## SnCaTl2O6 [R3, No. 146]
ML-r²SCAN results
static k value: 15

## Sn4SF6 [Cmc2_1, No. 36]
ML-r²SCAN results
static k value: 22

## RhCoSrO6 [C2, No. 5]
ML-r2SCAN+U and HSE06 results
static k value: 16

## CaCo3C4O12 [Fddd, No. 70]
ML-r2SCAN+U and HSE06 results
static k value: 9

## MnNa2Ge2O7 [P-42_1m, No. 113]
ML-r²SCAN results
static k value: 8

## PuLiKSe3 [Cmcm, No. 63]
ML-r2SCAN+rVV10 results
static k value: 13

## Lu2Ba2B2PClO10 [Cmcm, No. 63]
ML-r²SCAN results
static k value: 11

## Tl2Sr(TeO3)2 [C2/m]
ML-r²SCAN results
static k value: 19

## Ca23ZnSb8B8O24 [P3, No. 143]
ML-r²SCAN results
static k value: 13

## Li4HfPaSe7 [Cm]
ML-r2SCANh results
static k value: 20

## TaGaCa4O8 [Cmmm, No. 65]
ML-r²SCAN results
static k value: 29

## Ca3ZnSi4N4O6 [P-31c]
ML-r2SCAN+U and HSE06 results
static k value: 11

## MgPSeS2 [P4, No. 75]
ML-HSE06 results
static k value: 7

## PtUSc2Cs2S8 [P-1, No. 2]
ML-r2SCAN and r2SCAN+rVV10 results
static k value: 12

## NiCrO4 [Cmcm, No. 63]
ML-r2SCAN+U, with HSE06's ε∞ results
static k value: 8

## InNbTeO5(TeO3) [Pca21]
ML-r²SCAN results
static k value: 35